compound, theory, remark, density [g/cm³]
"Si–Al–Zr–O–N glass (17.4 at.% Si, 17.8 at.% Al, 3.5 at.% Zr, 46.5 at.% O and 14.7 at.% N)", ML-r2SCAN+rVV10, a learned potential made the glass, 3.13
Ta27.6Ge1.1O71.3 glass, ML-r2SCAN+rVV10, a learned potential made the glass, 7.35
Ti21.3Hf12O66.7 glass, ML-r2SCAN+rVV10, a learned potential made the glass, 6.06
GeSbTeSe glass (atomic ratio Ge:Sb:Te:Se = 35:12:26:27), ML-r2SCAN+rVV10, a learned potential made the glass, 5.25
Ga22.9Sn8.6W4.3O64.3 glass, ML-r2SCAN+rVV10, a learned potential made the glass, 5.85
non-crystalline CoKSi (atomic ratio Co:K:Si = 68:14:18), ML-r²SCAN, a learned potential made the glass, 5.83
amorphous Si48Ge22Al17B13 oxide, ML-r2SCAN+rVV10, a learned potential made the glass, 2.61
amorphous As23Se71S6, ML-r2SCAN+rVV10, a learned potential made the glass, 4.20
"Si–B–O–N glass (23.2 at.% Si, 14.8 at.% B, 49 at.% O and 13 at.% N)", ML-r2SCAN+rVV10, a learned potential made the glass, 2.18
Lu24.3In10.2W3.4O62 glass, ML-r2SCAN+rVV10, a learned potential made the glass, 8.47
Si15.2Al6.9Zr6.6Hf5.9O65.5 glass, ML-r2SCAN+rVV10, a learned potential made the glass, 4.19
SiSeS glass (atomic ratio Si:Se:S = 19:70:11), ML-r2SCAN+rVV10, a learned potential made the glass, 3.46
WGeSeS glass (atomic ratio W:Ge:Se:S = 25:35:22:18), ML-r2SCAN+rVV10, a learned potential made the glass, 6.92
Si21.4Y7.5B6.8O64.3 glass, ML-r2SCAN+rVV10, a learned potential made the glass, 2.89
non-crystalline FeMoSi (atomic ratio Fe:Mo:Si = 57:23:20), ML-r²SCAN, a learned potential made the glass, 7.74
AsTe glass (atomic ratio As:Te = 65:35), ML-r2SCAN+rVV10, a learned potential made the glass, 5.20
non-crystalline NiFeZrLi (atomic ratio Ni:Fe:Zr:Li = 36:33:20:11), ML-r²SCAN, a learned potential made the glass, 7.14
AsSbTe glass (atomic ratio As:Sb:Te = 8:21:71), ML-r2SCAN+rVV10, a learned potential made the glass, 5.81
GeAsSe glass (atomic ratio Ge:As:Se = 35:11:54), ML-r2SCAN+rVV10, a learned potential made the glass, 4.49
TiTeS glass (atomic ratio Ti:Te:S = 21:32:47), ML-r2SCAN+rVV10, a learned potential made the glass, 4.12
In25.6Sc7.4Sn5.8O61.2 glass, ML-r2SCAN+rVV10, a learned potential made the glass, 6.33
Y21.8Zr8.5Si4.8Hf1.8O63 glass, ML-r2SCAN+rVV10, a learned potential made the glass, 5.19
non-crystalline CoGa (atomic ratio Co:Ga = 81:19), ML-r²SCAN, a learned potential made the glass, 8.72
amorphous Ti61Ba23Al16 oxynitride with 29% N, ML-r2SCAN+rVV10, a learned potential made the glass, 4.33